Within ML-r2SCAN, tetragonal PdPt5P in P4/mmm, No. 123 is found to have a plasma frequency of 5.4 eV.
Within ML-r2SCAN, YCr2Fe10 in Immm is found to have a plasma frequency of 2.7 eV.
Within ML-r2SCAN, trigonal Ba3TiV8Zn3Ni in P-31m, No. 162 is found to have a plasma frequency of 1.9 eV.
tetragonal BaPd2O4 in I41/a, No. 88 was studied in ML-r2SCAN, where its plasma frequency equals 1.6 eV.